Estimated by a model fitted to DFT

With estimated HSE06, we obtain for the 1NN complex of the O monovacancy with Ti on the La sublattice in hexagonal La2O3 [P-3m1] (remark: shallow levels aren't counted) a transition level above valence band (+3/+2) of 3.72 eV.

With ML-predicted HSE06, we obtain for the +1 state of the Na_Ge-V_Ge pair in Ge [Fd-3m] (diamond-cubic) a migration barrier of 1.82 eV.

Calculations on the nearest-neighbour configuration of Zn substituting for Al and C on the Al sublattice in wurtzite AlN with ML-predicted HSE06 (remark: shallow levels aren't counted) yield a +1/0 charge-state transition energy above the VBM of 0.97 eV.

With ML-predicted r2SCAN, we obtain for vacancy-mediated hydrogen diffusion in Au [Fm-3m] (fcc, on Au's site, paired with a vacancy of Au) a kinetic barrier to long-range diffusion of 0.31 eV.

Calculations on Sr occupying one Si site paired with an extra Li atom between lattice sites at nearest-neighbour distance in α-quartz SiO2 [P3221] with ML-estimated HSE06 yield a pair binding energy at total charge +1 of 1.22 eV.

With surrogate HSE06, we obtain for Cl occupying one Si site next to one S atom in place of a host C atom in 3C-SiC a binding energy (positive if they attract) (Fermi level at the valence band's top) of -2.02 eV.

Calculations on Mg on Si's site next to interstitial Ni in hafnon (HfSiO4) with ML-estimated HSE06 (remark: shallow levels aren't counted) yield a transition level above valence band (-1/-2) of 4.59 eV.

With ML-predicted HSE06, we obtain for the nearest-neighbour pair of the Ba_Zr substitutional defect and a single Nb atom replacing Zr in baddeleyite (ZrO2) (remark: shallow levels aren't counted) a -1/-2 level relative to the VBM of 4.23 eV.

Calculations on the first-neighbour pair formed by Cd at a site normally held by Hf and a single K interstitial in HfZrO4 [Pc] (an ordered alloy) with ML-estimated HSE06 yield a binding energy of the complex formed via Cd_Hf(-2) + K_i(+1) → Cd_Hf–K_i(-1) of 0.85 eV.

Calculations on interstitial Cu next to interstitial Na in c-BN with estimated HSE06 yield a defect-pair binding energy for Cu_i(+1) + Na_i(+1) → Cu_i–Na_i(+2) of -0.32 eV.

With ML-estimated HSE06, we obtain for a Cr_i interstitial beside In replacing a Hf atom in monoclinic HfO2 a charge-conserving binding energy for In_Hf(-1) + Cr_i(+1) → In_Hf–Cr_i(0) of 0.53 eV.

Calculations on the -2 state of O_i in wurtzite GaN with ML-r2SCAN yield a hopping barrier for long-range diffusion of 1.65 eV.